ML-r²SCAN+rVV10 with HSE06 band edges predicts that the Pt3Sn(111)/1L phosphorene contact (remark: this method failed a lab check) has a Schottky barrier Φ_n of 0.44 eV.

ML-r²SCAN+rVV10 with HSE06 band edges predicts that monolayer Sb2Te3 on Mg(0001) (remark: this method failed a lab check) has a Schottky barrier Φ_n of -0.42 eV.

ML-r²SCAN+rVV10 with HSE06 band edges gives the ZrSiS/1L PtS2 contact (remark: this method failed a lab check) a Schottky barrier Φ_n of 0.72 eV.

ML-r²SCAN+rVV10 with HSE06 band edges gives the Pd(110)/1L α-In2Se3 (octahedral In down) contact (remark: this method failed a lab check) a Schottky barrier Φ_n of -0.22 eV.